Estimates, from a fitted model

Columns: ML-estimated refractive index; ML-estimated elastic modulus [GPa]; ML-estimated fundamental gap [eV]; ML-estimated volume per atom [Å³]
Rb$_{2}$RuO$_{3}$, 2.1 48.9 0.78 18.42
Rb2Ba2S3O12, 1.6 46.2 7.5 15.79
Sr$_{3}$(BO$_{3}$)As, 2.2 86 2.7 19.59
CsScSiO$_{4}$ (No. 33), 1.7 97 6.0 15.74
Yb0.0027Lu0.219Y0.778Ga0.0003VO4, 2.0 139 3.7 13.25
O(AsH$_{3}$)$_{2}$Br$_{2}$, 1.8 13.8 4.0 16.12
BaSi$_{2}$B$_{2}$Se$_{8}$ (No. 62), 2.5 40.7 2.8 24.6
Al$_{0.99}$Fe$_{1.01}$O$_{3}$, 2.2 268 2.3 9.76